These calculated values have been blurred a little, so none is exact

4H-SiC, V_C defect immediately neighbouring the C monovacancy
functional: approximate HSE06
+4/+3 transition level relative to the CBM (downward): 3.01 eV

silicon, In on Si's site next to interstitial Si
functional: approximate HSE06
remark: at or just beyond a band edge in HSE06
transition level below conduction band (0/-1): -0.2 eV

monoclinic HfO2, substitutional Si on the Hf site next to Al on the Hf sublattice
functional: approximate HSE06
remark: the host may rearrange around Al_Hf–Si_Hf(+1); the host may rearrange around Al_Hf–Si_Hf(+2)
distance of the +2/+1 level below the conduction band: 4.99 eV